Estimates from a network trained on simulations for known or invented materials.

When amorphous Si0.47Y0.29Al0.24O1.608N0.085 is calculated with ML-r²SCAN (remark: a learned potential made the glass), the predicted gap with tail states is 4.17 eV.
We ran ML-r²SCAN with HSE06 band edges on the c-BN (001)/Ti2Pd3 interface (remark: this method failed a lab check) and found that its electron barrier is 3.17 eV.
We ran ML-r²SCAN on a crystalline MgZr gate on a-ZrO2 (remark: a learned potential made the glass; this method failed a lab check) and found that its effective work function is 3.54 eV.
We ran ML-r²SCAN+rVV10 with HSE06 band edges on the sodium magnesium fluoride (010) [Pnma]/calcium manganite (001) [Pnma] interface and found that its valence offset (film less substrate) is -2.75 eV.